LaYMo2N6 in P1 / ML-HSE06 / electronic contribution to the dielectric constant: 8
Au1 K1 Se3 Th1 in Cmcm / ML-r2SCAN and r2SCAN+rVV10 / electronic contribution to the dielectric constant: 6.5
As2 H8 Zr1 in P42nm / ML-HSE06 / electronic contribution to the dielectric constant: 5.0
CrN (chromium(III) nitride) in P1 / ML-HSE06 / electronic contribution to the dielectric constant: 16
HgGa2Si2S8 in I41/acd / ML-r2SCAN / ion-clamped dielectric constant (r²SCAN): 5.2
Mg4Zr4V6Ge3O32 in P21 / ML-r2SCAN / electronic contribution to the dielectric constant: 4.4
F2 O1 Tl1 in C2/m / ML-r2SCAN+U+rVV10 and HSE06 / electronic contribution to the dielectric constant: 2.7
Ag1 As1 O4 in P-4m2 / ML-HSE06 / electronic contribution to the dielectric constant: 4.7
Ga2 O5 Ti1 in Pnma / ML-r2SCAN / electronic contribution to the dielectric constant: 4.5
Al4 O12 Ti3 in P21/m / ML-r2SCAN / ion-clamped dielectric constant (r²SCAN): 4.3
TmSrB5O10 in Ibam / ML-r2SCAN and HSE06 / electronic contribution to the dielectric constant: 2.8
Fe22 Ni7 O40 in P-1 / ML-r2SCAN+U and HSE06 / electronic contribution to the dielectric constant: 5.4
As1 Ga1 Ge1 Sb1 Se2 Si1 in P1 / ML-r2SCAN / ion-clamped dielectric constant (r²SCAN): 10
Br1 Dy1 N2 Si1 in P1 / ML-r2SCAN / ion-clamped dielectric constant (r²SCAN): 4.5
Ta2O5 (ditantalum pentoxide) in Pmmn / ML-r2SCAN and r2SCAN+rVV10 / electronic contribution to the dielectric constant: 4.7
Cs2CdCr4N14·2H2O in P-1 / ML-r2SCAN / electronic contribution to the dielectric constant: 4.6
Al1 Cd1 Cr2 O8 Pr1 in Imma / ML-HSE06 / electronic contribution to the dielectric constant: 5.8
Au2 Mg1 S2 in I41/a / ML-r2SCAN and r2SCAN+rVV10 / electronic contribution to the dielectric constant: 6.6
Cl6 Cs1 La1 Pb1 in I4mm / ML-PBE0 / electronic contribution to the dielectric constant: 2.9
At1 Cl2 Cs1 in R-3m / ML-r2SCAN / ion-clamped dielectric constant (r²SCAN): 3.2
Ba2 Gd1 O6 V1 in Cmc21 / ML-r2SCAN / electronic contribution to the dielectric constant: 3.7
Nb1 Re1 S6 W1 in P21/m / ML-r2SCAN / electronic contribution to the dielectric constant: 12
Co1 F24 Rb4 Zn3 in Pbcn / ML-HSE06 / electronic contribution to the dielectric constant: 2.6
Cs1 P2 S7 Ta1 in C2 / ML-HSE06 / electronic contribution to the dielectric constant: 4.6
Mn1 O5 Te2 in Pbcn / ML-r2SCAN+U and HSE06 / electronic contribution to the dielectric constant: 4.1
cascandite (CaScSi3O8(OH)) / ML-r2SCAN / electronic contribution to the dielectric constant: 2.8
K12TlCuIr3O14 in P21 / ML-HSE06 / electronic contribution to the dielectric constant: 3.4
CsW(CN)3 in R3m / ML-r2SCAN / ion-clamped dielectric constant (r²SCAN): 5.4
Al1 Ba1 F1 O4 Si1 in P-1 / ML-r2SCAN / electronic contribution to the dielectric constant: 2.7
Gd1 O6 Sc3 in Pc / ML-HSE06 / electronic contribution to the dielectric constant: 4.2
C4H20MnN2O10S2 in P-1 / ML-HSE06 / electronic contribution to the dielectric constant: 2.4
O11 Pb3 Sr4 Ti2 in P-1 / ML-HSE06 / electronic contribution to the dielectric constant: 4.1